Formula & Symmetry & Functional & Resistivity times mean free path along best axis [×10⁻¹⁶ Ω m²] \\
\hline
Cs3Na2PbBr9 & P-3m1 & ML-r2SCAN+rVV10 & 100 \\
LaNi$_{2}$Ge$_{2}$ & #139 & ML-r2SCAN meta-GGA & 9.0 \\